Machine-learning estimates, not calculations

{"compound": "beta-Si3N4", "space_group": "P63/m", "system": "nearest-neighbour pair of P substituting for Si and one Be atom in an interstitial position", "method": "ML-HSE06", "remark": "shallow levels aren't counted", "position of the 0/-1 level above the VBM [eV]": 3.75}
{"compound": "monoclinic HfO2", "system": "La on Hf's site next to P on Hf's site", "method": "ML-predicted HSE06", "pair binding energy (La_Hf(-1) + P_Hf(+1) → La_Hf–P_Hf(0)) [eV]": 0.92}
{"compound": "Si", "space_group": "Fd-3m", "system": "Na_Si–V_Si complex with charge +1, diamond-cubic", "method": "ML-predicted r2SCAN", "diffusion barrier [eV]": 2.36}
{"compound": "wurtzite AlN", "space_group": "P63mc", "system": "Mg on Al's site next to Se on N's site", "method": "estimated HSE06", "association energy for Mg_Al(0) + Se_N(+1) + h⁺ → Mg_Al–Se_N(+2) [eV]": 1.42}
{"compound": "bixbyite Y2O3", "system": "N at a site normally held by O directly beside the Li-on-Y substitution", "method": "estimated HSE06", "defect-pair binding energy for Li_Y(-2) + N_O(+4) → Li_Y–N_O(+2) [eV]": 4.03}
{"compound": "La2O3", "system": "interstitial Ag atoms carrying total charge 0, hexagonal", "method": "surrogate r2SCAN", "hopping barrier for long-range diffusion [eV]": 0.68}
{"compound": "wurtzite GaN", "system": "nearest-neighbour pair of substitutional O on the N site and the Si_N substitutional defect", "method": "ML-predicted HSE06", "binding energy (positive if they attract) (between neutral defects) [eV]": 2.26}
{"compound": "beta-Ga2O3", "space_group": "C2/m", "system": "Li_Ga-V_Ga pair", "method": "ML-predicted HSE06", "binding energy associated with Li_Ga(-2) + v_Ga(+1) → Li_Ga–v_Ga(-1) [eV]": 1.05}
{"compound": "Y3Al5O12", "system": "W interstitial with charge +3, garnet", "method": "estimated r2SCAN", "diffusion barrier [eV]": 1.5}
{"compound": "Si2N2O", "space_group": "Cmc21", "system": "Sn interstitial, q = +2, orthorhombic", "method": "ML-r2SCAN", "energy barrier for diffusion (excluding formation) [eV]": 0.91}
{"compound": "Al2O3", "system": "interstitial Zn atom in charge state 0, corundum", "method": "estimated r2SCAN", "migration barrier [eV]": 1.52}
{"compound": "ZrSiO4", "system": "As_i carrying total charge +1, zircon-type", "method": "ML-predicted r2SCAN", "rate-limiting migration barrier [eV]": 0.6}
{"compound": "B1 MgO", "system": "Be-on-Mg substitution paired with one N atom in place of a host O atom at nearest-neighbour distance", "method": "ML-predicted HSE06", "remark": "shallow levels aren't counted", "ε(+1/0) above the valence band maximum [eV]": 1.46}
{"compound": "TiO2", "system": "Sb_i in charge state +3, rutile", "method": "ML-r2SCAN", "diffusion barrier [eV]": 1.44}
{"compound": "3C-SiC", "system": "-2 state of Ti(C) diffusing via V(C)", "method": "ML-predicted HSE06", "migration energy [eV]": 4.53}
{"compound": "bulk hexagonal BN", "system": "Na interstitial paired with the F interstitial at nearest-neighbour distance", "method": "ML-predicted HSE06", "remark": "shallow levels aren't counted", "+2/+1 level, VBM-referenced [eV]": 0.07}